A fitted model's guesses for possibly hypothetical materials.

Task: estimate the ML-r²SCAN with HSE06's shift result for melt-quenched amorphous Sr0.6Lu0.33Pb0.07O0.847N0.212 (remark: a learned potential made the glass; this method failed a lab check).
Answer: n at 633 nm 2.100

Task: estimate the ML-r²SCAN with HSE06 band edges result for v_Ge in GeHgLi2S2Te2 (C2) (in the growth that favours it most) (remark: further charges may be stable).
Answer: E_f(q = +1, E_F = E_VBM) 1.29 eV

Task: estimate the ML-r²SCAN+rVV10 result for a neutral N vacancy in Sc2ZrN2 (R-3m).
Answer: change in total supercell magnetisation on introducing a vacancy 0.009 μ_B

Task: estimate the ML-r2SCAN meta-GGA result for neutral v_Sc in GeSc2Se (Cmcm).
Answer: change in total supercell magnetisation on introducing a vacancy 0.000 μ_B

Q: What does ML-r²SCAN+U give for MgMnVAsO8 (C2/m)?
A: The estimated derivative of the smallest direct gap with respect to ln V is -0.04 eV.

Q: What does ML-r2SCAN meta-GGA give for Al6La2Pd (P-3m1)?
A: The ε_2 at 5 eV excluding the intraband (Drude) term is 7.77.

Task: estimate the ML-r²SCAN+U result for AuF6GaSi (P2).
Answer: mass per unit volume 5.04 g cm⁻³

Task: estimate the ML-r2SCAN meta-GGA result for MnNi53 (R32).
Answer: modulus of the electron spin polarization P(E_F) 77.0 %

Q: What does ML-r²SCAN+rVV10 give for neutral v_Ca in Ca4IrPtTe (Cmce) (Ca-rich)?
A: The variation of the total magnetic moment is 0.00 μ_B.

Task: estimate the ML-r²SCAN+U shifted to the HSE06 gap result for Bi2FeO6Sc (Cm).
Answer: Abbe number 18.2

Task: estimate the ML-r2SCAN meta-GGA result for Ag24Al8Ca9Mg3Sr4 (C2/m).
Answer: ε_2 at 2 eV excluding the intraband (Drude) term 10.4

Task: estimate the ML-r²SCAN shifted to the HSE06 gap result for Sr6AlAg2Sb2AsS15 (P-1).
Answer: refractive-index anisotropy at 589 nm 0.223